{"compound": "DyGe₂Ni₂", "space_group": "#139", "system": "(103)-oriented surface", "method": "ML-RPBE", "adsorption energy of O by RPBE [eV]": -0.7}
{"compound": "InO₃Pd₂", "space_group": "#164", "system": "(0001)-oriented surface", "method": "ML-r2SCAN", "adsorption energy of OH by r2SCAN [eV]": 0.2}
{"compound": "ScZn11Ge", "space_group": "C2/m", "system": "(100) surface", "method": "ML-RPBE", "adsorption energy of S by RPBE [eV]": -1.5}
{"compound": "BPPtRh", "space_group": "Pbam", "system": "(010) surface", "method": "ML-r2SCAN", "adsorption energy of H by r2SCAN [eV]": -0.4}
{"compound": "AlGa₂Mg₂", "space_group": "#127", "system": "(110)-oriented surface", "method": "ML-r2SCAN", "adsorption energy of NH2 by r2SCAN [eV]": -0.9}
{"compound": "Bi₃Pd₂Te", "space_group": "#164", "system": "(0001)-oriented surface", "method": "ML-RPBE", "adsorption energy of H by RPBE [eV]": 0.6}
{"compound": "Nd2Ti12As7", "space_group": "P-6", "system": "(10-10) surface", "method": "ML-r2SCAN", "adsorption energy of F by r2SCAN [eV]": -3.3}
{"compound": "FSn₃Sr", "space_group": "#107", "system": "(112)-oriented surface", "method": "ML-r2SCAN", "adsorption energy of H by r2SCAN [eV]": 0.0}
{"compound": "CrRuY₂", "space_group": "#123", "system": "(110)-oriented surface", "method": "an ML model of the study of adsorption in HSE06 (starting from r2SCAN's structures)", "adsorption energy of O by HSE06 [eV]": -2.6}
{"compound": "YPt4", "space_group": "I4/m", "system": "(001) surface", "method": "ML-r2SCAN", "adsorption energy of OOH by r2SCAN [eV]": 3.1}
{"compound": "CGeZr", "space_group": "#129", "system": "(001)-oriented surface", "method": "ML-r2SCAN", "adsorption energy of H by r2SCAN [eV]": -0.3}
{"compound": "Ca₂InP₃Rh₇", "space_group": "#119", "system": "(116)-oriented surface", "method": "ML-r2SCAN", "adsorption energy of O by r2SCAN [eV]": -0.4}
{"compound": "Be3Si", "space_group": "Pm-3m", "system": "(111) surface", "method": "ML-RPBE", "adsorption energy of H by RPBE [eV]": -0.2}
{"compound": "Mg6In5Bi", "space_group": "Immm", "system": "(112) surface", "method": "an ML model of the study of adsorption in HSE06 (starting from r2SCAN's structures)", "adsorption energy of CH3 by HSE06 [eV]": 0.8}
{"compound": "FeMg₄Rh₆S₆", "space_group": "#229", "system": "(110)-oriented surface", "method": "ML-RPBE", "adsorption energy of H by RPBE [eV]": -0.4}
{"compound": "CNbTa", "space_group": "#129", "system": "(001)-oriented surface", "method": "ML-RPBE", "adsorption energy of OH by RPBE [eV]": -0.5}
{"compound": "Ga₃Mg₉Rh₄Sr₄", "space_group": "#229", "system": "(110)-oriented surface", "method": "ML-RPBE", "adsorption energy of H by RPBE [eV]": -0.5}
{"compound": "Ir₂P₃Sm₃", "space_group": "#63", "system": "(010)-oriented surface", "method": "ML-RPBE", "adsorption energy of H by RPBE [eV]": -0.4}
{"compound": "Rb2Tm2Zr6TeO19", "space_group": "P-1", "system": "(100) surface", "method": "ML-RPBE", "adsorption energy of H by RPBE [eV]": 0.3}
{"compound": "Ca₂In₂O₅", "space_group": "#46", "system": "(100)-oriented surface", "method": "ML-RPBE", "adsorption energy of H by RPBE [eV]": -1.3}
{"compound": "Dy₃Pr", "space_group": "#194", "system": "(0001)-oriented surface", "method": "ML-RPBE", "adsorption energy of H by RPBE [eV]": -0.9}
{"compound": "C₁₆Nb₁₅", "space_group": "#8", "system": "(241̄)-oriented surface", "method": "ML-RPBE", "adsorption energy of H by RPBE [eV]": 0.1}
{"compound": "HfPd₂Zr₃", "space_group": "#99", "system": "(100)-oriented surface", "method": "ML-RPBE", "adsorption energy of H by RPBE [eV]": -0.8}
{"compound": "Sc2Co3IrGe4", "space_group": "P4mm", "system": "(112) surface", "method": "ML-r2SCAN", "adsorption energy of F by r2SCAN [eV]": -1.5}
{"compound": "Na3Y3US8", "space_group": "R-3m", "system": "(10-14) surface", "method": "an ML model of the study of adsorption in HSE06 (starting from r2SCAN+rVV10's structures)", "adsorption energy of CO by HSE06 [eV]": -0.4}
{"compound": "AuNdPb", "space_group": "#194", "system": "(101̄0)-oriented surface", "method": "ML-RPBE", "adsorption energy of CO by RPBE [eV]": -0.9}
{"compound": "C₄TaTi₄", "space_group": "#87", "system": "(001)-oriented surface", "method": "ML-RPBE", "adsorption energy of O by RPBE [eV]": -2.2}
{"compound": "Ba₂GaSi", "space_group": "#11", "system": "(101̄)-oriented surface", "method": "ML-RPBE", "adsorption energy of H by RPBE [eV]": -0.3}
{"compound": "Bi₃Mn₉P₂Sb₄", "space_group": "#63", "system": "(010)-oriented surface", "method": "ML-RPBE", "adsorption energy of H by RPBE [eV]": 0.0}
{"compound": "AgCuO₄S", "space_group": "#82", "system": "(110)-oriented surface", "method": "an ML model of the study of adsorption in HSE06+D4 (starting from r2SCAN's structures)", "adsorption energy of O by HSE06+D4 [eV]": 3.0}
{"compound": "As₂La₃O", "space_group": "#62", "system": "(121)-oriented surface", "method": "ML-RPBE", "adsorption energy of C by RPBE [eV]": 2.6}
{"compound": "InPt₃Sn", "space_group": "#194", "system": "(101̄0)-oriented surface", "method": "an ML model of the study of adsorption in HSE06 (starting from r2SCAN+rVV10's structures)", "adsorption energy of CO by HSE06 [eV]": -1.1}